Surrogate-model predictions

{"formula": "HfSiO4", "sg": "I41/amd", "case": "migration of interstitial Co, zircon-type, charge +2", "xc": "surrogate r2SCAN", "rate-limiting migration barrier [eV]": 0.58}
{"formula": "SiO2", "case": "H on interstitial sites [-1], α-quartz", "xc": "ML-predicted HSE06", "diffusion barrier [eV]": 0.72}
{"formula": "GeO2", "sg": "P42/mnm", "case": "Pd_i with charge 0, rutile", "xc": "surrogate r2SCAN", "migration barrier [eV]": 0.39}
{"formula": "ZrO2", "sg": "P21/c", "case": "interstitial Cr diffusion, monoclinic, charge +4", "xc": "surrogate r2SCAN", "long-range migration barrier [eV]": 2.14}
{"formula": "Y2O3", "case": "mobile interstitial Cu carrying total charge +2, bixbyite", "xc": "estimated r2SCAN", "migration barrier [eV]": 0.89}
{"formula": "InP", "case": "interstitial Mn atom carrying total charge +3, zinc-blende", "xc": "ML-estimated r2SCAN", "migration energy [eV]": 1.24}
{"formula": "InGaAs2", "case": "I(i), q = +1, ordered zinc-blende", "xc": "ML-predicted HSE06", "migration barrier [eV]": 0.91}
{"formula": "GaAs", "case": "Cl_As–V_As complex in charge state +3, zinc-blende", "xc": "estimated r2SCAN", "hopping barrier for long-range diffusion [eV]": 2.33}